| crystal | space group | case | functional | remark | result |
|---|---|---|---|---|---|
| amorphous Ge34Si15Ga8Te43 | - | - | an ML model of a learned potential | - | density 4.87 g cm⁻³ |
| cubic Co₂Th | Fd3̄m, no. 227 | - | ML-r2SCAN, from the Fermi surface | - | mean plasma energy ħω_p 3.42 eV |
| CrO3 | P-1 | interstitial O | ML-HSE | further charges may be stable | transition level ε(0/+) measured from the VBM 1.64 eV |
| orthorhombic GaBi₃O₆ | Cmc2₁, no. 36 | (1 3 0) facet | ML-RPBE | - | H adsorption energy (RPBE) 0.29 eV |
| P-3m1 Sc2C(0001) on Cmcm BaPdS2(110) | - | - | ML-r2SCAN+rVV10 | this method failed a lab check | work of separation 3.08 J m-2 |
| amorphous hafnium lutetium silicon oxide (Hf₀.₅₉Lu₀.₂₅Si₀.₁₆O₁.₈₇₅) | - | - | ML-r2SCAN with HSE06's shift | a learned potential made the glass; this method failed a lab check | predicted Tauc gap 5.64 eV |
| amorphous Si69Al29S2 oxide | - | - | ML-r2SCAN with HSE06's shift | a learned potential made the glass; this method failed a lab check | predicted Tauc gap 6.71 eV |
| triclinic Cr₃Ti₁₂Te₁₆S₈ | P1̄, no. 2 | (1 0 1) facet | ML-GGA-PBEsol | - | surface formation energy 0.38 J m-2 |